Surrogate-model predictions

When the Co2AlSi2(0001)/KH(100) interface is calculated with ML-predicted r2SCAN+rVV10 (remark: this method failed a lab check: work of separation), the W_sep is 0.53 J/m².
When the CrO2(100)/cubic ZnS(110) interface is calculated with ML-predicted r2SCAN+rVV10 (remark: this method failed a lab check: work of separation), the W_sep is 0.46 J/m².